Estimates, from a fitted model

For each compound: ML-estimated volume per atom [Å³]; ML-estimated fusion temperature [kelvins]; ML-estimated Debye temperature [kelvin]; ML-estimated Young's modulus [GPa]
GdCu(SO4)2 12.47 1061 370 80
PrFe0.99P0.01Ni4 14.37 1443 330 130
K2WC3SeN3 20.5 733 180 22
EuS<sub>5</sub> 24.0 793 210 32
V<sub>1.2</sub>P<sub>0.8</sub>Tl<sub>4</sub>O<sub>7</sub> 17.98 903 180 35
triclinic AsAuS<sub>4</sub> (space group P-1, triclinic) 24.8 668 160 24
Eu₂IrCl₂O₃ 16.62 1491 250 90
Ta<sub>4</sub>Si<sub>0.98</sub>Ge<sub>0.02</sub>Se<sub>4</sub> 21.1 1740 220 90
Cs<sub>2</sub>ZrH<sub>6</sub> 18.43 910 210 28
HgCuS2O6 (space group P21/c) 14.00 714 240 41
CaSm<sub>2</sub>NiO<sub>5</sub> 13.02 2255 400 180
Li2AuAl 14.80 1160 280 78
BaKP 33.9 1245 200 34
Cs0.85K0.15CrCl3 28.0 859 170 22
Bi<sub>3</sub>C<sub>4</sub>O<sub>3</sub>B<sub>18</sub>H<sub>4</sub> 11.15 1268 420 110
Rb<sub>2</sub>Sb<sub>2</sub>Pt 35.4 1013 140 26
Sm<sub>3</sub>CeS<sub>6</sub> 23.4 1986 290 90
TcP2H18F6Br2 (space group C2/c) 11.95 310 200 12
BaRbGaS<sub>3</sub> 28.9 1273 200 36
Ti<sub>3</sub>Mn<sub>5</sub> 13.41 1612 460 200
Si<sub>8</sub>H<sub>5</sub>O<sub>5</sub>Zn 15.17 759 390 51
ReIO 23.5 1155 160 51
Si10H14Se 15.58 452 300 24
HgH<sub>6</sub>Ge<sub>2</sub>O<sub>6</sub> 11.40 544 250 33